At the ML-r2SCAN level, tetragonal ZnCu3O4 (103) [I-42m] shows a γ_surf of 1.10 J/m². At the ML-r2SCAN level, V2Ni5Ru [Pbam] shows a plasma energy of 2.64 eV. According to ML-r2SCAN, monoclinic Ba6TiMo8H3Pd30 (31-2) [C2/m] has an electron work function of 3.56 eV. According to ML-r2SCAN, SiO2/HfO2 (amorphous, oxide dipole layer with Y/Rb = 75/25) (remark: a learned potential made the glass; this method failed a lab check; the HfO2 is largely crystalline) has a threshold-voltage change (ΔVTH) of -0.868 V. At the ML-r2SCAN level, tetragonal Rh2Pd2Sc6BaS [P-4m2] shows an incompressibility of 61 GPa. According to ML-r2SCAN with HSE06 band edges, vanadium-site Sn in triclinic V2Bi4O11 [P-1] (at the allowed chemical potentials that minimize its formation energy) (remark: further charges may be stable) has a defect formation enthalpy with the Fermi energy at midgap of 1.16 eV. At the ML-r2SCAN level, the dilute limit of Co doping in tungsten (W) shows an impurity solution energy relative to its pure element of 1.19 eV. According to ML-r2SCAN+rVV10, 2L-CoTe2 (remark: this method failed a lab check) has a work of separation of 0.786 J/m². At the ML-r2SCAN+rVV10 with HSE06 band edges level, the Ti2O (01-11)/hexagonal GaN (10-10) interface, lattice match 2 (remark: this method failed a lab check) shows an n-SBH of 0.75 eV. According to ML-r2SCAN, K2Cr2SnS6 [C2/m] has a hole effective mass of 2.64 mₑ. At the ML-r2SCAN level, a neutral O vacancy in SrLaTiIrO6 [Pc] (O-rich) shows a defect formation energy of 4.25 eV. At the ML-r2SCAN on a learned potential's paths level, O_i diffusion in cubic Zn4Te3O [P-43m] (path: the easiest) shows a barrier height for migration of 0.91 eV. According to ML-HSE06 with spin–orbit coupling, MgTe/Cd0.875Mg0.125Se0.1875Te0.8125 on In0.625Ga0.375Sb(001) (remark: this method failed a lab check) has a conduction band step from MgTe to Cd0.875Mg0.125Se0.1875Te0.8125 of -1.12 eV. According to ML-HSE06, Cr2(CN2)3 [R-3c] has an optical permittivity ε_opt of 5.23. According to ML-r2SCAN, a neutral missing Ba atom in trigonal barium antimonate (BaSb2O6) [P-31m] (Ba-rich regime) has a defect formation energy of 12.95 eV. According to an ML model of a dielectric-dependent hybrid with spin–orbit coupling, CaHfO3/PbSnO3 on BaSnO3(001) (remark: this method failed a lab check) has a conduction band step from CaHfO3 to PbSnO3 of -2.64 eV. According to ML-r2SCAN+rVV10, amorphous Al89Mg11 oxynitride with 16% N (remark: a learned potential made the glass) has a density of 3.08 g/cc. At the ML-HSE06 level, monoclinic PbGe15O32 [C2] shows an optical permittivity ε_opt of 3.77. According to ML-r2SCAN+rVV10, trigonal AgTmSe2 [P-3m1] has an electron effective mass m* of 0.50 mₑ. At the ML-r2SCAN+rVV10 with HSE06 band edges level, SnO2 (100) with an AgYTe2 (101) overlayer shows a valence band step from SnO2 to AgYTe2 of 3.22 eV. At the ML model of a dielectric-dependent hybrid with spin–orbit coupling level, the junction between β-(Al0.25Ga0.75)2O3 and β-Al0.75In0.25GaO3 on β-AlIn0.5Ga0.5O3(001) (remark: this method failed a lab check) shows a conduction band step from β-Al0.5Ga1.5O3 to β-Al0.75In0.25GaO3 of 0.08 eV. According to ML-HSE06, monoclinic AgCs4IBr2 [P2/m] has a predicted bandgap of 2.78 eV. At the ML-r2SCAN+rVV10 level, the (100) surface of Sr2AuO3 [Cmcm] shows a γ_surf of 0.82 J/m². According to an ML model of the study of adsorption in HSE06+D4 (starting from r2SCAN's structures), monoclinic InCa4Ge4 (31-1) [C2/c] has a NH3 adsorption energy (HSE06+D4) of -0.91 eV.